Estimates, from a fitted model

# ML-estimated bulk modulus [GPa]; ML-estimated highest Γ-point phonon frequency [cm⁻¹]; ML-estimated elastic modulus [GPa]
KBiTeICl3 = 15.0, 252, 18.9
LaMn0.42Ga0.58O3 = 161, 672, 172
Se0.1Mo0.9Br2O2 = 19.5, 948, 27.6
Rb4Si23 = 81, 496, 126
Sb1.9Cr0.1Te3 = 35.3, 172, 46.4
HoGa2Ni10 = 168, 305, 192
rhombohedral EuI3 (R-3) = 15.2, 146, 20.6
ZrZnO3 = 176, 687, 198
SrB2 = 99, 757, 176
rhombohedral Cs2MgC2O6 (R-3m) = 41.9, 1397, 49.5
BaLa2O10Zr3 = 144, 763, 202
Fe1.46Mn0.54SiO4 = 130, 973, 127
In0.72B5.28As = 135, 994, 292
Zr4GaCu = 105, 244, 105
Tl1.56Cd0.44Mn2O7 = 196, 704, 166
IrZrInC = 165, 587, 178
LaGa3(BO3)4 = 165, 1346, 161
Rb0.6Cs1.4In3 = 18.4, 168, 23.3
Na2MgCr2O12H8 = 34.6, 2359, 45.8
Mg(GaF4)2 = 52, 679, 100
LuCrSn = 77, 222, 107
Zr1.69Ni2Sn1.31 = 144, 250, 181
Li5Si3 = 39.4, 506, 73
orthorhombic EuTe3 (Cmcm) = 36.4, 176, 50.1
K3ScF6 = 35.7, 506, 44.8
Al0.7Be0.3 = 87, 416, 131
LiCaMg2F7 = 79, 588, 100
K3Ni2AsO6 = 55, 836, 61
SmAl3B = 96, 620, 149
RbZr2Br5 = 21.0, 262, 31.1
DyEr2O5 = 148, 637, 179
Sr0.95Mg0.05S = 56, 236, 85